{"formula": "Cr(110) on KBr(001) (rock salt structure)", "xc": "ML-r²SCAN+rVV10", "remark": "this method failed a lab check", "work of separation [J/m²]": 0.5}
{"formula": "Tl (0001)/Sc2O3 (110) (bixbyite structure)", "xc": "ML-r²SCAN+rVV10", "remark": "this method failed a lab check", "work of separation [J/m²]": 0.6}
{"formula": "Pb (001)/Zr-terminated ZrB2 (0001) (aluminium diboride structure)", "xc": "ML-r²SCAN+rVV10", "remark": "this method failed a lab check", "work of separation [J/m²]": 2.5}
{"formula": "CuAu (101)/Y2Si2O7 (110) (thortveitite structure)", "xc": "ML-r²SCAN+rVV10", "remark": "this method failed a lab check", "work of separation [J/m²]": 0.8}
{"formula": "Co (0001)/B-terminated NbB2 (0001) (aluminium diboride structure)", "xc": "ML-r²SCAN+rVV10", "remark": "this method failed a lab check", "work of separation [J/m²]": 4.4}
{"formula": "Ag (111)/NiSi (011) (MnP structure)", "xc": "ML-r²SCAN+rVV10", "remark": "this method failed a lab check", "work of separation [J/m²]": 2.2}
{"formula": "Al3Sc(111) on Ta2O5(111) (B-type pentoxide structure)", "xc": "ML-r²SCAN+rVV10", "remark": "this method failed a lab check", "work of separation [J/m²]": 1.2}
{"formula": "Li (110)/ZrO2 (110) (polar orthorhombic hafnia structure)", "xc": "ML-r²SCAN+rVV10", "remark": "this method failed a lab check", "work of separation [J/m²]": 1.6}